Tl<sub>2</sub>Ag<sub>4</sub>AsPt<sub>2</sub> (No. 108), neutral Ag-site vacancy (V<sub>Ag</sub>), at the Ag-rich extreme
functional: ML-r²SCAN
energy of formation: 0.36 eV